Machine-learning estimates, not calculations

* Bi2Te3(0001) (R-3m) on top of CrSBr(001) (Pmmn): ML-predicted r2SCAN+rVV10 W_sep 0.19 J m⁻²
* Cu2CdSnTe4(001) (I-42m) on top of CdSe(100) (F-43m): ML-predicted r2SCAN+rVV10 W_sep 0.99 J m⁻²
* Tl(0001) on MgF2(110) (rutile structure): ML-predicted r2SCAN+rVV10 (remark: this method failed a lab check: a work of adhesion's change between two substrates) W_sep 0.36 J m⁻²
* KTbS2(0001) (R-3m) on top of La2O3(01-11) (P-3m1): ML-predicted r2SCAN+rVV10 W_sep 0.34 J m⁻²